These calculated values have been blurred a little, so none is exact.

The approximate HSE06 number for the complex binding energy (positive means attraction) for neutral pair from neutral constituents of N on As's site next to Se on As's site in zinc-blende GaAs (F-43m) is -0.01 eV.
Next is the Ga_Si defect at film site 4 of Si/a-Ti₀.₅₀Si₀.₅₀ interface sample 15 (coordination environment: 6 Ti, 2 Si), where approximate r2SCAN (Ansatz, on VASP's structure) puts the ΔE_seg (bulk reference) at about -0.73 eV.
Applied to the In₀.₈₇₅Ga₀.₁₂₅As₀.₁₈₇₅P₀.₈₁₂₅/In₀.₆₂₅Ga₀.₃₇₅As₀.₈₁₂₅P₀.₁₈₇₅ heterojunction, (001) orientation, at the in-plane lattice constant of InP, approximate HSE06 with spin–orbit coupling gives the conduction band offset Ec(In₀.₆₂₅Ga₀.₃₇₅As₀.₈₁₂₅P₀.₁₈₇₅) − Ec(In₀.₈₇₅Ga₀.₁₂₅As₀.₁₈₇₅P₀.₈₁₂₅) as about -0.31 eV.
The approximate r²SCAN number for the complex binding energy (positive means attraction) for (Ga_Si–V_Si) (q = 0) from Ga_Si (q = 0) + V_Si (q = 0) of a Si vacancy complexed with Si-site Ga (V_Si–Ga_Si) in 4H-SiC (No. 186) (remark: Ga_Si–v_Si(0) can rearrange into a lower defect; Ga_Si–v_Si can rearrange into a lower defect; v_Si can rearrange into a lower defect) is about -0.2 eV.
Entry for Ga-site Cd complexed with N-site As (Cd_Ga–As_N) in wurtzite GaN (remark: As_N–Cd_Ga can rearrange into a lower defect): approximate HSE06 E_CBM - E(0/1-) = 1.79 eV.
The approximate HSE06 with spin–orbit coupling functional places the valence band offset Ev(Si₀.₄₆₈₇₅Ge₀.₅Sn₀.₀₃₁₂₅) − Ev(Ge) for Si0.46875Ge0.5Sn0.03125/Ge on Ge(110) at -0.4 eV.
